{"compound": "amorphous Si57Ta27Y16 oxide", "method": "ML-r²SCAN", "remark": "a learned potential made the glass", "estimated electronic gap counting tail states [eV]": 4.04}
{"compound": "a-Ga20Si6Sb5Se69 (at.%)", "method": "ML-HSE", "remark": "a learned potential made the glass", "estimated energy gap excluding band tails [eV]": 2.01}
{"compound": "amorphous Si70Y30 oxynitride with 27% N", "method": "ML-HSE", "remark": "a learned potential made the glass", "estimated electronic gap counting tail states [eV]": 4.64}
{"compound": "a-(La2O3)0.361(SiO2)0.639", "method": "ML-HSE", "remark": "a learned potential made the glass", "estimated electronic gap counting tail states [eV]": 5.66}
{"compound": "a-Ge22Si8As10Se60 (at.%)", "method": "ML-HSE", "remark": "a learned potential made the glass", "estimated energy gap excluding band tails [eV]": 2.24}
{"compound": "a-As49Te43S8 (at.%)", "method": "ML-HSE", "remark": "a learned potential made the glass", "estimated energy gap excluding band tails [eV]": 1.45}
{"compound": "amorphous Ge18S82", "method": "ML-HSE", "remark": "a learned potential made the glass", "estimated energy gap excluding band tails [eV]": 3.22}
{"compound": "a-(Al2O3)0.613(SiO2)0.387", "method": "ML-r²SCAN", "remark": "a learned potential made the glass", "estimated electronic gap counting tail states [eV]": 4.31}
{"compound": "amorphous S32Se68", "method": "ML-r2SCAN+D3", "remark": "a learned potential made the glass", "estimated energy gap excluding band tails [eV]": 1.86}
{"compound": "amorphous Ge38Ga10S52", "method": "ML-HSE", "remark": "a learned potential made the glass", "estimated energy gap excluding band tails [eV]": 2.21}
{"compound": "a-Si0.85Mg0.15O1.61N0.16", "method": "ML-HSE", "remark": "a learned potential made the glass", "estimated electronic gap counting tail states [eV]": 5.03}
{"compound": "a-(Al2O3)0.471(Y2O3)0.182(SiO2)0.347", "method": "ML-r²SCAN", "remark": "a learned potential made the glass", "estimated electronic gap counting tail states [eV]": 4.42}
{"compound": "non-crystalline Sc-doped MgO (7 cation % Sc)", "method": "ML-r²SCAN", "remark": "a learned potential made the glass", "estimated electronic gap counting tail states [eV]": 3.34}
{"compound": "a-Si0.53Y0.25Sr0.22O0.83N0.55", "method": "ML-r²SCAN", "remark": "a learned potential made the glass", "estimated electronic gap counting tail states [eV]": 3.24}
{"compound": "a-Ge12Si56Sb22S10 (at.%)", "method": "ML-HSE", "remark": "a learned potential made the glass", "estimated energy gap excluding band tails [eV]": 1.65}
{"compound": "amorphous Sb16Se73Te11", "method": "ML-r2SCAN+D3", "remark": "a learned potential made the glass", "estimated energy gap excluding band tails [eV]": 1.05}